compound & functional & remark & formation energy E_f [eV per atom] \\
\hline
amorphous aluminum-arsenic-antimony-selenium (12 at.% Al, 16 at.% As, 16 at.% Sb and 56 at.% Se) & ML-r2SCAN+rVV10 & a learned potential made the glass & -0.33 \\
amorphous Fe59B24Ta10Zr7 & ML-DFT-r2SCAN & a learned potential made the glass & -0.04 \\
amorphous In₂₉.₆Sn₅.₂Zn₅.₂O₆₀ & ML-r2SCAN+rVV10 & a learned potential made the glass & -1.75 \\
amorphous Hf₁₈.₈Al₈.₃Si₇.₆O₆₅.₃ & ML-r2SCAN+rVV10 & a learned potential made the glass & -3.43 \\
amorphous Ti59Zr41 oxide & ML-r2SCAN+rVV10 & a learned potential made the glass & -3.46 \\
amorphous iron-cobalt-boron (87 at.% Fe, 4 at.% Co and 9 at.% B) & ML-DFT-r2SCAN & a learned potential made the glass & 0.09 \\
amorphous Hf₁₇.₄Mg₁₁.₂Al₁₀.₁O₆₁.₂ & ML-r2SCAN+rVV10 & a learned potential made the glass & -3.42 \\
amorphous La₃₆.₇Zr₂.₈O₆₀.₆ & ML-r2SCAN+rVV10 & a learned potential made the glass & -3.67 \\
amorphous Ge18Sb10Se72 & ML-r2SCAN+rVV10 & a learned potential made the glass & -0.14 \\
amorphous W46Pt29Si21Ni4 & ML-DFT-r2SCAN & a learned potential made the glass & -0.03 \\
amorphous Si₂₁.₅Ta₁₀.₁O₆₈.₄ & ML-r2SCAN+rVV10 & a learned potential made the glass & -2.97 \\
amorphous Ge₂₄.₂Pb₁₃.₆O₆₂.₁ & ML-r2SCAN+rVV10 & a learned potential made the glass & -1.65 \\
amorphous B₁₂.₆Si₁₂.₆P₈.₈O₆₆ & ML-r2SCAN+rVV10 & a learned potential made the glass & -2.60 \\
amorphous In₂₃.₁P₉.₃Zn₄.₈O₆₂.₈ & ML-r2SCAN+rVV10 & a learned potential made the glass & -2.04 \\
amorphous Zr₂₄.₉Hf₆.₈Ba₂.₄O₆₅.₉ & ML-r2SCAN+rVV10 & a learned potential made the glass & -3.67 \\
amorphous Ti88Te12 oxide & ML-r2SCAN+rVV10 & a learned potential made the glass & -3.02 \\
amorphous Sn₂₁.₈In₈Ge₄.₉O₆₅.₃ & ML-r2SCAN+rVV10 & a learned potential made the glass & -1.74 \\
amorphous Zn₂₅.₅Al₁₂.₇Hf₅.₇O₅₆ & ML-r2SCAN+rVV10 & a learned potential made the glass & -2.45 \\
amorphous Nb₁₅.₁Hf₁₀.₅Ge₅.₂O₆₉.₂ & ML-r2SCAN+rVV10 & a learned potential made the glass & -2.94 \\
amorphous Zr₁₈Hf₁₁.₅Nb₃.₃O₆₇.₂ & ML-r2SCAN+rVV10 & a learned potential made the glass & -3.59 \\
amorphous Mo34B33Al33 oxynitride with 24% N & ML-r2SCAN+rVV10 & a learned potential made the glass & -2.25 \\
amorphous tantalum-aluminum-nitrogen (60 at.% Ta, 9 at.% Al and 31 at.% N, 2.386 g/cc) & ML-r2SCAN+rVV10 & a learned potential made the glass & -0.60 \\
amorphous silicon-tellurium-sulfur (30 at.% Si, 41 at.% Te and 29 at.% S) & ML-r2SCAN+rVV10 & a learned potential made the glass & -0.25 \\
amorphous iron-zirconium-boron (53 at.% Fe, 22 at.% Zr and 25 at.% B) & ML-DFT-r2SCAN & a learned potential made the glass & -0.09 \\
amorphous indium-germanium-tellurium (28 at.% In, 17 at.% Ge and 55 at.% Te) & ML-r2SCAN+rVV10 & a learned potential made the glass & -0.18 \\
amorphous Si₁₆.₁Ta₉.₉B₆.₉O₆₇.₂ & ML-r2SCAN+rVV10 & a learned potential made the glass & -2.88 \\
amorphous gallium-tellurium (13 at.% Ga and 87 at.% Te) & ML-r2SCAN+rVV10 & a learned potential made the glass & 0.00 \\
amorphous Al61Ta20La19 oxide & ML-r2SCAN+rVV10 & a learned potential made the glass & -3.31 \\
amorphous La₂₀.₂Ti₁₆.₅O₆₃.₃ & ML-r2SCAN+rVV10 & a learned potential made the glass & -3.63 \\
amorphous Si₁₃.₇Y₁₂.₆P₇.₈O₆₅.₉ & ML-r2SCAN+rVV10 & a learned potential made the glass & -3.20 \\
amorphous Mg₄₄.₅Y₇.₈O₃₀.₅N₁₇.₂ & ML-r2SCAN+rVV10 & a learned potential made the glass & -2.11 \\
amorphous Si62Zn29Al9 oxynitride with 50% N & ML-r2SCAN+rVV10 & a learned potential made the glass & -1.74 \\